A fitted model's guesses (not first-principles results):

Sr2(CN2)F2 (#12) | ML-r2SCAN meta-GGA | κ_L (avg., isotopically pure, 300 K, r2SCAN-BTE): 5.1 W/m·K